Estimates, from a fitted model

Each compound, then its ML-estimated Debye temperature [kelvins]
As$_{2}$BaMg$_{2}$ (I4/mmm, tetragonal), 319
Gd5Al3, 237
SrZnAsF, 323
BaNi2Bi2, 160
GeMnSe$_{3}$, 203
In$_{6}$Mn$_{6}$Sc, 303
AlTaTi (Pnma, orthorhombic), 356
Dy$_{3}$HgI$_{11}$, 108